At the ML-DFT (r2SCAN) level, tetragonal Al2MgO10Ti3 in I-4m2, No. 119 shows a largest clamped film e31f of 0.174 C/m².
According to ML-DFT (r2SCAN), orthorhombic Au2Ge4Rh2Sr3 in Immm, No. 71 has a formation energy with spin-orbit coupling of -0.76 eV/atom.
At the ML-DFT (r2SCAN) level, monoclinic CuO6PbY2 in P2_1/m, No. 11 shows a vibrational free energy (298 K) of 26 meV/atom.
At the ML-DFT (r2SCAN) level, rhombohedral Ga2Mg15Pd2 in R-3m, No. 166 shows a reflectance (450 nm) of 79.5 %.
According to ML-DFT (r2SCAN), K2SiF6 in P-3m1 has a highest longitudinal phonon frequency at gamma of 812 cm-1.
At the ML-DFT (r2SCAN) level, tetragonal AgCLa2Mn in P4/mmm, No. 123 shows a sunlight absorbed by an opaque piece of 49.0 %.
At the ML-r²SCAN+rVV10 shifted to the HSE06 gap level, monoclinic Cl2Sr3Te2 in C2/m, No. 12 shows a birefringence at long wavelengths of 0.064.
According to ML-r²SCAN+rVV10, tetragonal LaScSe in I4/mmm, No. 139 (remark: probably metallic, and in good metals electrons carry most of the heat) has a minimum lattice thermal conductivity of 0.622 W/(m K).
At the ML-r²SCAN+rVV10 shifted to the HSE06 gap level, orthorhombic HfSe3Zn in Cmc2_1, No. 36 shows a refractive index at long wavelengths of 2.80.
According to ML-r²SCAN+rVV10, I-42d CuGaSe2(110) with a Pnma Na2S5(110) overlayer, coincidence cell 2 has a shortest distance across of 2.28 Å.
At the ML-DFT (r2SCAN) level, hexagonal As2SeZr6 in P-62m, No. 189 shows a permittivity at 633 nm (ε1) of -3.9.
According to ML-DFT (r2SCAN), hexagonal AgDyGe in P-62m, No. 189 has a mean sound speed of 2.76 km/s.
According to ML-r²SCAN shifted to the HSE06 gap, monoclinic K4O36P12Rb2Zn3 in Cc, No. 9 has a predicted onset above band gap of 0.877 eV.
According to ML-DFT (r2SCAN), neutral V_{Tm} in orthorhombic Tm2O3 (thulium oxide) in Pnma, No. 62 (Tm-rich growth conditions) has a unrelaxed formation energy of 15.6 eV.
At the ML-DFT (r2SCAN) level, orthorhombic C2MnSc2 in Fdd2, No. 43 shows an absorption of a small sphere in water (400 to 700 nm) of 15.3 μm²/μm³.
According to ML-r²SCAN with HSE06 band edges, Ti3Ir on a ZnO(0001) substrate (remark: this method failed a lab check) has a hole barrier of 3.06 eV.
At the ML-DFT (r2SCAN) level, monoclinic O12P4RbY in P2_1/c, No. 14 shows a hole density of states mass of 13.3 m_e.
At the ML-DFT (r2SCAN) level, monoclinic Ag3Au3In2La8 in Cm, No. 8 shows a formation energy with spin-orbit coupling of -0.56 eV/atom.
According to ML-r²SCAN+rVV10, neutral V_{Re} in trigonal ReSeS (rhenium sulfide selenide) in P-3m1, No. 164 (Re-rich growth conditions) has a unrelaxed formation energy of 5.11 eV.
According to ML-r²SCAN+rVV10, SrC4N3H5Cl2 in P21/m has an isochoric specific heat at 298 K of 0.769 J/(g K).
At the ML-DFT (r2SCAN) level, tetragonal C4VZr3 in I4cm, No. 108 shows a resistivity times mean free path of 19.2 ×10⁻¹⁶ Ω m².
At the ML-r²SCAN and HSE06 level, monoclinic F14K2MgTi2 in C2/m, No. 12 shows an ionic permittivity of 4.7.
According to ML-r²SCAN+U, a (01-12)-oriented surface of rhombohedral As2BaO8Zn2 in R-3, No. 148 (from the bulk band edges) has an electron affinity of 3.80 eV.
At the ML-DFT (r2SCAN) level, tetragonal Au3Cu4La2Sn in P-4m2, No. 115 shows a colour CIELAB (L*) of 79.4.